According to ML-DFT-r2SCAN, Al2CoS4 (210) in Fd-3m, no. 227 (from the bulk band edges) has an ionisation energy of 6.39 eV.
According to ML-r²SCAN+rVV10, the interchange of one Bi atom and one In atom in InBiSr2S5 in Cmc2_1, no. 36 (charge: 0) has a ΔE for site exchange of a nearby atom pair of 0.81 eV.
At the ML-DFT-r2SCAN level, Zn3Cu2Ni2 in Cmmm, no. 65 shows an E_form of -0.12 eV atom⁻¹.
At the ML-r²SCAN+rVV10 level, a-Ge29Te32Se39 (at.%) (remark: a learned potential made the glass) shows an energy of formation from the elements of -0.08 eV atom⁻¹.
According to ML-r²SCAN+rVV10, a-(In2O3)0.923(HfO2)0.077 (remark: a learned potential made the glass) has a ρ of 7.02 g/cm3.
At the ML-DFT-r2SCAN level, KCa2Zr3Bi3 in P4/nmm shows a bulk modulus B of 39.8 GPa.
According to ML-DFT-r2SCAN, Mn5Si (31-2) in C2/m, no. 12 has an electron work function of 4.42 eV.
At the ML-DFT-r2SCAN level, Na3Au2Sn in Fd-3m shows an unscreened plasma frequency of 3.07 eV.
At the ML-DFT-r2SCAN level, K2HfReO6 in Fm-3m shows an unscreened plasma frequency of 2.85 eV.
At the ML-RPBE level, the (100) surface of SrPd2Bi in Pna21 shows an adsorption energy of atomic oxygen at the GGA-RPBE level of 0.19 eV.
According to ML-DFT-HSE06, Nb4ZnK2O8 in R-3m, no. 166 has an estimated band gap of 2.10 eV.
According to ML-r²SCAN+rVV10 with HSE06 band edges, monolayer WSSe (S side down) on Ru(0001) (remark: this method failed a lab check) has an n-type Schottky barrier height of 0.66 eV.
At the ML-DFT-r2SCAN level, Co4TiSi2 (310) in P4_2/mnm, no. 136 shows a surface energy γ of 2.20 J/m².
At the ML-HSE06 + spin-orbit coupling level, an InxGa1−xAs (x = 0.0625)/Al0.1875Ga0.8125As0.75Sb0.25 heterostructure grown on In0.5625Ga0.4375As(001) (remark: this method failed a lab check) shows a VBO (In0.0625Ga0.9375As − Al0.1875Ga0.8125As0.75Sb0.25) of -0.05 eV.
According to ML-r²SCAN and r²SCAN+rVV10, ZnHg2S3 in Imm2 has an εs of 16.8.
At the ML-DFT-r2SCAN level, Zn3Rh4Sb in Im-3m, no. 229 shows an E_form of -0.51 eV atom⁻¹.
At the ML-r²SCAN+rVV10 level, ordered Ba0.5Sr4.5HfAgAs5 in P4_2/nmc, no. 137 shows an electron effective mass of 0.76 m_e.
According to ML-DFT-r2SCAN, a film of VSi2 on AlGaAs2(001) has an interface energy E_int of 1.73 J/m².
According to ML-r²SCAN+rVV10 with HSE06 band edges, tetragonal SnO(001) grown on cubic Xe(100) has a VBO (SnO − Xe) of 3.82 eV.
According to ML-r²SCAN with HSE06 band edges, interstitial O in Ca2TiO4 in Pnma (in the growth that favours it most) (remark: further charges may be stable) has an E_form (EF at midgap) of 1.73 eV.
At the ML-DFT-r2SCAN level, ordered CaMg1.5Cd1.5Si2 in C2/m, no. 12 (remark: without LO-TO splitting) shows an ω_max(Γ) of 346 1/cm.
According to ML-r²SCAN on a learned potential's paths, V migration by the vacancy mechanism in NaTiVO5 in C2/c (charge: 2, path: the easiest) has an activation energy for migration of 1.87 eV.
According to ML-DFT-HSE06, La5PSe4 in I4/mmm, no. 139 has an estimated band gap of 0.00 eV.
According to ML-DFT-r2SCAN, amorphous Co74Si9Nb17 (remark: a learned potential made the glass) has an energy of formation from the elements of -0.01 eV atom⁻¹.